ML-r²SCAN and HSE06 gives YbAtF [P4/nmm] a static relative permittivity of 10.
ML-r²SCAN+U+rVV10 and HSE06 predicts that NiTi(PO4)2 [P21/c] has a static relative permittivity of 10.
ML-r²SCAN and r²SCAN+rVV10 predicts that SrSn2N2 [P63/mmc] has a static relative permittivity of 15.
ML-r²SCAN+U and HSE06 predicts that W(AsO3)(AsO4) [P3] has a static relative permittivity of 11.